Estimated by a model fitted to DFT

{"formula": "Co₂MnSi (110) (Fm3̄m)/KMgH₃ (110) (Pm3̄m)", "xc": "estimated r2SCAN+rVV10", "remark": "this method failed a lab check: work of separation", "work per unit area to separate the interface into two free surfaces [J/m²]": 1.62}
{"formula": "PaN (111) (Fm3̄m)/Y₂C (0001) (R3̄m)", "xc": "estimated r2SCAN+rVV10", "work per unit area to separate the interface into two free surfaces [J/m²]": 2.92}
{"formula": "P4/mmm MnPd(001) on Cmcm SnSe(010)", "xc": "estimated r2SCAN+rVV10", "remark": "this method failed a lab check: work of separation", "work per unit area to separate the interface into two free surfaces [J/m²]": 1.75}
{"formula": "rock salt-structured TaN (110)/La (001) interface", "xc": "estimated r2SCAN+rVV10", "remark": "this method has passed no lab check, and failed one on pairs that react", "reversible work per unit area to separate the interface into two free surfaces [J/m²]": 3.18}
{"formula": "Zr₅Te₄ (110) (I4/m)/LuNbO₄ (110) (C2/c)", "xc": "estimated r2SCAN+rVV10", "remark": "this method failed a lab check: work of separation", "work per unit area to separate the interface into two free surfaces [J/m²]": 0.84}
{"formula": "Zr₂Ni (101) (I4/mcm)/Co (0001) (P6₃/mmc)", "xc": "estimated r2SCAN+rVV10", "work per unit area to separate the interface into two free surfaces [J/m²]": 3.99}
{"formula": "P4/mbm Hf3Si2(110) on Pnnm CuSe2(010)", "xc": "estimated r2SCAN+rVV10", "work per unit area to separate the interface into two free surfaces [J/m²]": 4.56}
{"formula": "Fm-3m Co(110) on Pnma Pt3Ge2(100)", "xc": "estimated r2SCAN+rVV10", "work per unit area to separate the interface into two free surfaces [J/m²]": 4.03}
{"formula": "C (0001) (P6₃/mmc)/Cr₂O₃ (0001) (R3̄c)", "xc": "estimated r2SCAN+rVV10", "remark": "this method failed a lab check: work of separation", "work per unit area to separate the interface into two free surfaces [J/m²]": 0.45}
{"formula": "ZrSi (111)/RuAl (110) interface", "xc": "estimated r2SCAN+rVV10", "remark": "this method has passed no lab check, and failed one on pairs that react", "reversible work per unit area to separate the interface into two free surfaces [J/m²]": 3.59}
{"formula": "Ge₃N₄ (101̄0) (P31c)/BAs (110) (F4̄3m)", "xc": "estimated r2SCAN+rVV10", "work per unit area to separate the interface into two free surfaces [J/m²]": 1.63}
{"formula": "IrGe₄ (0001) (P3₁21)/TaN (100) (Fm3̄m)", "xc": "estimated r2SCAN+rVV10", "work per unit area to separate the interface into two free surfaces [J/m²]": 2.17}
{"formula": "P6/mmm HfB2(10-11) on Fm-3m Li2Te(110)", "xc": "estimated r2SCAN+rVV10", "remark": "this method failed a lab check: work of separation", "work per unit area to separate the interface into two free surfaces [J/m²]": 1.21}
{"formula": "Li (110) (Im3̄m)/InSe (0001) (P6₃/mmc)", "xc": "estimated r2SCAN+rVV10", "remark": "this method failed a lab check: work of separation", "work per unit area to separate the interface into two free surfaces [J/m²]": 1.13}
{"formula": "O-terminated PdCoO₂ (0001)/Sn (100) interface", "xc": "estimated r2SCAN+rVV10", "remark": "this method has passed no lab check, and failed one on pairs that react", "reversible work per unit area to separate the interface into two free surfaces [J/m²]": 2.57}
{"formula": "Fm-3m HfN(100) on Pm-3m VRh3(100)", "xc": "estimated r2SCAN+rVV10", "work per unit area to separate the interface into two free surfaces [J/m²]": 3.67}
{"formula": "Pt₂Ge₃ (100) (Pnma)/MgSiAs₂ (100) (I4̄2d)", "xc": "estimated r2SCAN+rVV10", "remark": "this method failed a lab check: work of separation", "work per unit area to separate the interface into two free surfaces [J/m²]": 2.07}
{"formula": "MgTe₂ (100) (Pa3̄)/YN (100) (Fm3̄m)", "xc": "estimated r2SCAN+rVV10", "work per unit area to separate the interface into two free surfaces [J/m²]": 0.58}
{"formula": "HfB₂ (0001) (P6/mmm)/Cr₃C₂ (101) (Pnma)", "xc": "estimated r2SCAN+rVV10", "work per unit area to separate the interface into two free surfaces [J/m²]": 5.21}
{"formula": "Ni₃Si (111) (Pm3̄m)/Zr₅Ge₃ (0001) (P6₃/mcm)", "xc": "estimated r2SCAN+rVV10", "work per unit area to separate the interface into two free surfaces [J/m²]": 3.75}
{"formula": "P4/mmm NbIr(101) on C2/c LuNbO4(110)", "xc": "estimated r2SCAN+rVV10", "remark": "this method failed a lab check: work of separation", "work per unit area to separate the interface into two free surfaces [J/m²]": 1.96}
{"formula": "Ba₂NF (101̄4) (R3̄m)/LaAsTe (001) (Pnma)", "xc": "estimated r2SCAN+rVV10", "work per unit area to separate the interface into two free surfaces [J/m²]": 1.18}
{"formula": "NdPt₂ (100) (Fd3̄m)/PtSn (101̄0) (P6₃/mmc)", "xc": "estimated r2SCAN+rVV10", "work per unit area to separate the interface into two free surfaces [J/m²]": 2.65}
{"formula": "WSi₂ (001) (I4/mmm)/WC (101̄0) (P6̄m2)", "xc": "estimated r2SCAN+rVV10", "work per unit area to separate the interface into two free surfaces [J/m²]": 3.56}
{"formula": "Cr₃C₂ (001) (Pnma)/TbMg (110) (Pm3̄m)", "xc": "estimated r2SCAN+rVV10", "work per unit area to separate the interface into two free surfaces [J/m²]": 3.21}
{"formula": "BiI₃ (0001) (R3̄)/Bi₂Te₃ (0001) (R3̄m)", "xc": "estimated r2SCAN+rVV10", "work per unit area to separate the interface into two free surfaces [J/m²]": 0.24}
{"formula": "GeO₂ (101̄0) (P3₁21)/MgI₂ (0001) (P3̄m1)", "xc": "estimated r2SCAN+rVV10", "work per unit area to separate the interface into two free surfaces [J/m²]": 0.22}
{"formula": "Pt₃Ge₂ (100) (Pnma)/HfSe₃ (001) (P2₁/m)", "xc": "estimated r2SCAN+rVV10", "remark": "this method failed a lab check: work of separation", "work per unit area to separate the interface into two free surfaces [J/m²]": 1.34}
{"formula": "Ru₂B₃ (101̄2) (P6₃/mmc)/Te (101̄0) (P3₁21)", "xc": "estimated r2SCAN+rVV10", "remark": "this method failed a lab check: work of separation", "work per unit area to separate the interface into two free surfaces [J/m²]": 2.04}
{"formula": "PdGa (110) (P2₁3)/AlAsO₄ (011̄2) (P3₁21)", "xc": "estimated r2SCAN+rVV10", "remark": "this method failed a lab check: work of separation", "work per unit area to separate the interface into two free surfaces [J/m²]": 1.43}
{"formula": "Ta(110) on TaN-ended TaN(11−21) (ε-TaN structure)", "xc": "estimated r2SCAN+rVV10", "remark": "this method has passed no lab check, and failed one on pairs that react", "reversible work per unit area to separate the interface into two free surfaces [J/m²]": 4.29}
{"formula": "Ag(111) on NaTaO3(120) (orthorhombic perovskite structure)", "xc": "estimated r2SCAN+rVV10", "remark": "this method failed a lab check: a work of adhesion's change between two substrates", "reversible work per unit area to separate the interface into two free surfaces [J/m²]": 0.51}